README: all listed values are machine-learned estimates of what the stated method would give and should not be cited as calculations or measurements. Some random noise has been added.

Based on ML-HSE06, the complex binding energy for neutral pair from neutral constituents (positive if bound) for an Al interstitial next to substitutional Al (Al_i–Al_Ge) in Ge is estimated at about 1.6 eV.
Using ML-HSE06, we find that the binding energy Eb for neutral pair from neutral constituents (energy cost of separating the pair) for a vacant silicon site adjacent to substitutional silver on the germanium site in zinc-blende Si0.5Ge0.5 (an ordered alloy) is 2.1 eV.
The ML-r2SCAN number for the segregation energy per dopant atom of the Ru_i defect at the interface between YPt₂ (relaxed from COD 2310882) and Si (110) (remark: an idealized interface) is -2.2 eV.
At the ML-r2SCAN level, the separation energy per unit area (after relaxation, impurity kept on the side that minimizes the energy) for Zn (0001) deposited over oxygen at 5.3 atoms per nm² on V-terminated V₃Si (111) (A15 type) (remark: not checked against measurements) is 1.2 J m⁻².
Question: For the Rh (111)/LiF (001) (rock salt type) interface with 8.1e14 sulfur atoms per square centimetre (remark: this method failed a lab check: a work of adhesion's change between two substrates), what is the relaxed separation work in ML-r2SCAN+rVV10? Answer: 0.4 J m⁻².
For Ir (111) in contact with OsB₂ (110) (ruthenium diboride type) across an interface containing boron at 1/3 monolayer coverage (remark: not checked against measurements), the relaxed film-substrate work of separation expected from ML-r2SCAN is 2.8 J m⁻².
Next is the Zn–S complex (Zn_Ti–S_i) in rutile titanium(IV) oxide, where ML-HSE06 puts the complex binding energy (positive = bound) for neutral defects at 3.24 eV.
